# Approximate values from a learned model for real and hypothetical materials (not simulated directly)

ML-r2SCAN and r2SCAN+rVV10 gives the rubidium terbium sulfide RbTbS2 [R-3m, no. 166] an εs of 11.1.

ML-r2SCAN and r2SCAN+rVV10 predicts that Zn4Ga2Ge4Te11 [P21, no. 4] has an εs of 18.6.